{"compound": "Pd8CuAl2", "space_group": "C2/m", "method": "ML-r2SCAN", "absorption cross section per particle volume (C_abs/V) for a small sphere immersed in water, 700 to 1350 nm [μm²/μm³]": 4.6}
{"compound": "Ag7Zn5", "space_group": "C2/m", "method": "ML-r2SCAN", "absorption cross section per particle volume (C_abs/V) for a small sphere immersed in water, 700 to 1350 nm [μm²/μm³]": 1.6}
{"compound": "LaCuZn4", "space_group": "F-43m", "method": "ML-r2SCAN", "absorption cross section per particle volume (C_abs/V) for a small sphere immersed in water, 700 to 1350 nm [μm²/μm³]": 3.1}
{"compound": "Ba3YGa3Sn11", "space_group": "I4/mcm", "method": "ML-r2SCAN", "absorption cross section per particle volume (C_abs/V) for a small sphere immersed in water, 700 to 1350 nm [μm²/μm³]": 3.5}
{"compound": "Ir2ZnAl2", "space_group": "P-3m1", "method": "ML-r2SCAN", "absorption cross section per particle volume (C_abs/V) for a small sphere immersed in water, 700 to 1350 nm [μm²/μm³]": 6.3}
{"compound": "Ti5MnCu23Ag17Rh2", "space_group": "P4/mmm", "method": "ML-r2SCAN", "absorption cross section per particle volume (C_abs/V) for a small sphere immersed in water, 700 to 1350 nm [μm²/μm³]": 3.6}
{"compound": "YBi2TaS8", "space_group": "Cmmm", "method": "ML-r2SCAN", "absorption cross section per particle volume (C_abs/V) for a small sphere immersed in water, 700 to 1350 nm [μm²/μm³]": 6.0}
{"compound": "Y2MgCo2", "space_group": "Immm", "method": "ML-r2SCAN", "absorption cross section per particle volume (C_abs/V) for a small sphere immersed in water, 700 to 1350 nm [μm²/μm³]": 4.7}
{"compound": "SrY3In4Ru8", "space_group": "P4/nmm", "method": "ML-r2SCAN", "absorption cross section per particle volume (C_abs/V) for a small sphere immersed in water, 700 to 1350 nm [μm²/μm³]": 7.1}
{"compound": "Co2PtSn", "space_group": "Cmcm", "method": "ML-r2SCAN", "absorption cross section per particle volume (C_abs/V) for a small sphere immersed in water, 700 to 1350 nm [μm²/μm³]": 5.0}
{"compound": "Mg28GaCuPdRh", "space_group": "Amm2", "method": "ML-r2SCAN", "absorption cross section per particle volume (C_abs/V) for a small sphere immersed in water, 700 to 1350 nm [μm²/μm³]": 1.9}
{"compound": "Li2Rh3Si5", "space_group": "Ibam", "method": "ML-r2SCAN", "absorption cross section per particle volume (C_abs/V) for a small sphere immersed in water, 700 to 1350 nm [μm²/μm³]": 6.9}
{"compound": "Ca4Mg4Nb3Ga3Bi2Pd4", "space_group": "P-4m2", "method": "ML-r2SCAN", "absorption cross section per particle volume (C_abs/V) for a small sphere immersed in water, 700 to 1350 nm [μm²/μm³]": 4.8}
{"compound": "Hf4Sc3Ga", "space_group": "Pmmm", "method": "ML-r2SCAN", "absorption cross section per particle volume (C_abs/V) for a small sphere immersed in water, 700 to 1350 nm [μm²/μm³]": 4.7}
{"compound": "CaCuSi3", "space_group": "I4mm", "method": "ML-r2SCAN", "absorption cross section per particle volume (C_abs/V) for a small sphere immersed in water, 700 to 1350 nm [μm²/μm³]": 4.8}
{"compound": "Y2Al2Sn", "space_group": "P4/mbm", "method": "ML-r2SCAN", "absorption cross section per particle volume (C_abs/V) for a small sphere immersed in water, 700 to 1350 nm [μm²/μm³]": 4.4}
{"compound": "Mg3MoAl3P2", "space_group": "P-62m", "method": "ML-r2SCAN", "absorption cross section per particle volume (C_abs/V) for a small sphere immersed in water, 700 to 1350 nm [μm²/μm³]": 4.1}
{"compound": "TlFe4Ni4BiO16", "space_group": "P-6m2", "method": "ML-r²SCAN+U", "absorption cross section per particle volume (C_abs/V) for a small sphere immersed in water, 700 to 1350 nm [μm²/μm³]": 6.8}
{"compound": "La16Ga3SiTe8As4", "space_group": "P63/mmc", "method": "ML-r²SCAN+rVV10", "absorption cross section per particle volume (C_abs/V) for a small sphere immersed in water, 700 to 1350 nm [μm²/μm³]": 10}
{"compound": "Nb2MoIr6Pt3", "space_group": "P-4m2", "method": "ML-r2SCAN", "absorption cross section per particle volume (C_abs/V) for a small sphere immersed in water, 700 to 1350 nm [μm²/μm³]": 2.9}
{"compound": "Au5ZnAl2", "space_group": "Pbam", "method": "ML-r2SCAN", "absorption cross section per particle volume (C_abs/V) for a small sphere immersed in water, 700 to 1350 nm [μm²/μm³]": 3.0}
{"compound": "Y8P3Se4S", "space_group": "R-3m", "method": "ML-r2SCAN", "absorption cross section per particle volume (C_abs/V) for a small sphere immersed in water, 700 to 1350 nm [μm²/μm³]": 18}
{"compound": "Mg3Ni2Sn2", "space_group": "Cmcm", "method": "ML-r2SCAN", "absorption cross section per particle volume (C_abs/V) for a small sphere immersed in water, 700 to 1350 nm [μm²/μm³]": 5.4}
{"compound": "Y4As4Ru3Pt", "space_group": "Amm2", "method": "ML-r2SCAN", "absorption cross section per particle volume (C_abs/V) for a small sphere immersed in water, 700 to 1350 nm [μm²/μm³]": 5.7}